Machine-learning estimates, not calculations

P4/nmm ZrSiSe(001)/P4/mmm CuAu(001) junction by ML-predicted r²SCAN+rVV10 => interfacial work of separation 1.4 J m-2
Pnma LaYO3(100)/P4mm PbTiO3(100) junction by ML-predicted r²SCAN+rVV10 => interfacial work of separation 1.9 J m-2
Ga(010)/MoO2(100) interface by ML-predicted r²SCAN+rVV10 (remark: this method has passed no lab check, and failed one on pairs that react) => interfacial work of separation 1.4 J m-2
R-3m HgIn(10-14)/P63/mmc Sc2O2S(0001) junction by ML-predicted r²SCAN+rVV10 (remark: this method failed a lab check: work of separation) => interfacial work of separation 0.5 J m-2
P42/ncm AuBr(001)/F-43m InAs(100) junction by ML-predicted r²SCAN+rVV10 => interfacial work of separation 0.4 J m-2
Fm-3m KCl(100)/Pa-3 MgSe2(110) junction by ML-predicted r²SCAN+rVV10 => interfacial work of separation 0.4 J m-2
I4/mcm V5Si3(101)/C2/c Nb2O5(001) junction by ML-predicted r²SCAN+rVV10 (remark: this method failed a lab check: work of separation) => interfacial work of separation 2.3 J m-2
Pm-3m TiRe(110) on Fdd2 Sr3P4(010) by ML-predicted r²SCAN+rVV10 (remark: this method failed a lab check: work of separation) => interfacial work of separation 2.5 J m-2